{"formula": "monoclinic ScTaO4 (110)/cubic ScNiBi (110) interface", "xc": "ML-r²SCAN+rVV10 with HSE06 band edges", "hole barrier from ScTaO4 into ScNiBi [eV]": -4.85}
{"formula": "monoclinic HfS3 (001)/cubic AlAs (110) interface", "xc": "ML-r²SCAN+rVV10 with HSE06 band edges", "hole barrier from HfS3 into AlAs [eV]": -0.99}
{"formula": "F-43m CdSe(110) on F-43m TiNiSn(110)", "xc": "ML-r²SCAN+rVV10 with HSE06 band edges", "hole barrier from CdSe into TiNiSn [eV]": -1.32}
{"formula": "trigonal Hf2N2S (01-11)/SO2 (100) [P4_12_12] interface", "xc": "ML-r²SCAN+rVV10 with HSE06 band edges", "hole barrier from Hf2N2S into SO2 [eV]": 2.43}
{"formula": "Fd-3m C(111) on I4/mmm Ba2ZrO4(001)", "xc": "ML-r²SCAN+rVV10 with HSE06 band edges", "hole barrier from C into Ba2ZrO4 [eV]": 0.73}
{"formula": "orthorhombic FeP2 (010)/rhombohedral La4Ti3O12 (01-12) interface, lattice match 2", "xc": "ML-r²SCAN+rVV10 with HSE06 band edges", "hole barrier from FeP2 into La4Ti3O12 [eV]": 1.99}
{"formula": "tetragonal AlInAs2 (112) [zincblende (110)]/monoclinic TiS3 (001) interface, lattice match 2", "xc": "ML-r²SCAN+rVV10 with HSE06 band edges", "hole barrier from AlInAs2 into TiS3 [eV]": 0.51}
{"formula": "cubic BaO (100)/trigonal SiO2 (01-11) interface", "xc": "ML-r²SCAN+rVV10 with HSE06 band edges", "hole barrier from BaO into SiO2 [eV]": 3.07}
{"formula": "hexagonal GaN (11-20)/rhombohedral CuGaO2 (01-12) interface", "xc": "ML-r²SCAN+rVV10 with HSE06 band edges", "hole barrier from GaN into CuGaO2 [eV]": -0.80}
{"formula": "rhombohedral KTbS2 (0001)/tetragonal KInTe2 (110) interface, lattice match 2", "xc": "ML-r²SCAN+rVV10 with HSE06 band edges", "remark": "4f levels left out", "hole barrier from KTbS2 into KInTe2 [eV]": -0.66}
{"formula": "Pnma SrHfO3(010) on Fd-3m MgSc2S4(110)", "xc": "ML-r²SCAN+rVV10 with HSE06 band edges", "hole barrier from SrHfO3 into MgSc2S4 [eV]": -1.40}
{"formula": "cubic NaF (100)/tetragonal TeO2 (101) interface", "xc": "ML-r²SCAN+rVV10 with HSE06 band edges", "hole barrier from NaF into TeO2 [eV]": -1.61}
{"formula": "Fd-3m Co3O4(100) on Fm-3m BaO(100)", "xc": "ML-r²SCAN+rVV10 with HSE06 band edges", "hole barrier from Co3O4 into BaO [eV]": -1.09}
{"formula": "Pnma SrZrO3(101) on Pcca BiGaO3(001)", "xc": "ML-r²SCAN+rVV10 with HSE06 band edges", "hole barrier from SrZrO3 into BiGaO3 [eV]": -0.76}
{"formula": "F-43m CuI(110) on Pbam Ca2SnO4(010)", "xc": "ML-r²SCAN+rVV10 with HSE06 band edges", "hole barrier from CuI into Ca2SnO4 [eV]": 2.53}
{"formula": "cubic GaAs (110)/tetragonal La2O2Te (101) interface", "xc": "ML-r²SCAN+rVV10 with HSE06 band edges", "hole barrier from GaAs into La2O2Te [eV]": -1.10}
{"formula": "Fd-3m MgSc2S4(100) on P-3m1 AgScSe2(10-14)", "xc": "ML-r²SCAN+rVV10 with HSE06 band edges", "hole barrier from MgSc2S4 into AgScSe2 [eV]": -1.63}
{"formula": "rhombohedral NaInSe2 (01-12)/cubic InP (110) interface", "xc": "ML-r²SCAN+rVV10 with HSE06 band edges", "hole barrier from NaInSe2 into InP [eV]": -0.83}
{"formula": "rhombohedral TlBiS2 (01-12)/scheelite-type SrZnF4 (001) interface", "xc": "ML-r²SCAN+rVV10 with HSE06 band edges", "hole barrier from TlBiS2 into SrZnF4 [eV]": 4.91}
{"formula": "trigonal Nd2O2Se (01-11)/rhombohedral RbLaSe2 (10-14) interface", "xc": "ML-r²SCAN+rVV10 with HSE06 band edges", "remark": "4f levels left out", "hole barrier from Nd2O2Se into RbLaSe2 [eV]": 0.05}
{"formula": "P4/nmm CaHI(001) on Fd-3m Si(100), fit 2", "xc": "ML-r²SCAN+rVV10 with HSE06 band edges", "hole barrier from CaHI into Si [eV]": -1.70}
{"formula": "orthorhombic CaZrO3 (001)/trigonal HfS2 (0001) interface", "xc": "ML-r²SCAN+rVV10 with HSE06 band edges", "hole barrier from CaZrO3 into HfS2 [eV]": -0.33}
{"formula": "rhombohedral KNdTe2 (10-14)/cubic InP (100) interface", "xc": "ML-r²SCAN+rVV10 with HSE06 band edges", "remark": "4f levels left out", "hole barrier from KNdTe2 into InP [eV]": -0.11}
{"formula": "cubic CsF (100)/orthorhombic PbCl2 (001) interface", "xc": "ML-r²SCAN+rVV10 with HSE06 band edges", "hole barrier from CsF into PbCl2 [eV]": -0.89}